Neural-network predictions for materials that may not exist (not calculations)

ML-r2SCAN meta-GGA predicts that MoSn7Zn7Sr15O39 (P2_1, monoclinic) (remark: without LO-TO splitting) has a top optical phonon of 749 cm-1.
an ML model of a dielectric-dependent hybrid+SOC predicts that the Ag0.5K0.5NbO3/AgNbO3 heterojunction (substrate: YInO3(001)) (remark: this method failed a lab check) has an electron barrier from the first layer into the second of -0.1 eV.